Approximate values from a learned model (not calculations):

Calculations on O vacancy in CsLiO [R-3m] with ML-r²SCAN with HSE06 band edges (remark: further charges may be stable) yield a (1+/0) defect level above the top of the valence band of 2.88 eV. Calculations on an O-site vacancy in Si₂AgSn₄N₂O₁₈ [P4/nmm] with ML-r²SCAN with HSE06 band edges (remark: further charges may be stable) yield a (1+/0) defect level above the top of the valence band of 0.95 eV.